Learned estimates of DFT results for possibly hypothetical materials (not first-principles results):

We ran ML-DFT (r2SCAN) on a neutral missing N atom in tetragonal WHfMgN4 in P4122, tetragonal (N-rich) and found that its formation energy is 2.83 eV.

When O replacing Se in orthorhombic GaZnCuSe3 in C222, orthorhombic (in the growth that favours it most) is calculated with ML-r²SCAN+rVV10 with HSE06 band edges (remark: further charges may be stable), the formation energy with Fermi level in mid gap is 1.18 eV.

We ran ML-RPBE on the (102) face of orthorhombic IrCa3 in Pnma, orthorhombic and found that its adsorption energy of CH3 by RPBE is 0.43 eV.

We ran ML-DFT (r2SCAN) on rhombohedral Zn3W4Si2 in R-3m, rhombohedral and found that its plasma frequency is 3.67 eV.

When amorphous Hf0.36Ge0.34Ti0.21Si0.09O2 is calculated with ML-r²SCAN with HSE06's shift (remark: a learned potential made the glass; this method failed a lab check), the predicted Tauc gap is 4.51 eV.

We ran ML-r²SCAN+rVV10 with HSE06 band edges on Cl replacing O in orthorhombic GeO in Pca21, orthorhombic (remark: further charges may be stable) and found that its transition level above valence band (0/-1) is 1.80 eV.

We ran ML-r²SCAN+rVV10 with HSE06 band edges on hexagonal WSe2(0001) grown on cubic Mg3NF3(100) and found that its valence offset (film less substrate) is 1.00 eV.

When Y7Cu3Te3S9 in Cc is calculated with ML-GW (G0W0 from r²SCAN), the predicted band gap is 1.69 eV.

We ran ML-r²SCAN with HSE06's shift on amorphous Ta0.54In0.22Sr0.17Si0.07O1.99 (remark: a learned potential made the glass; this method failed a lab check) and found that its predicted Tauc gap is 4.76 eV.

When the Ga0.3125In0.6875As/In0.4375Al0.1875Ga0.375As0.375P0.625 interface grown on In0.75Al0.25As(001) is calculated with ML-HSE06 with spin–orbit coupling (remark: this method failed a lab check), the electron barrier from the first layer into the second is 0.59 eV.

We ran ML-r²SCAN+rVV10 on tetragonal NaMgAs(101)/tetragonal HgCdTe2(100) [zincblende (110)] (remark: this method failed a lab check) and found that its work of separation is 0.53 J/m².

We ran ML-DFT (r2SCAN) on monoclinic Au3Cu4PbO12 in Cm, monoclinic (remark: without LO-TO splitting) and found that its highest zone-center phonon is 637 cm-1.

We ran ML-r²SCAN+rVV10 with HSE06 band edges on rhombohedral Ba3As2O8(01-12) grown on cubic CaO(100) and found that its valence offset (film less substrate) is -1.82 eV.

When NiGa/Si(100), with segregated B is calculated with ML-r²SCAN with HSE06 band edges (remark: this method failed a lab check), the electron barrier is 0.64 eV.

We ran ML-DFT (r2SCAN) on hexagonal Hf27ReTe26 in P-6m2, hexagonal and found that its bulk modulus is 102 GPa.

When the (100) surface of SnTiO4 in Pca21 is calculated with ML-DFT (r2SCAN), the surface energy is 1.32 J/m2.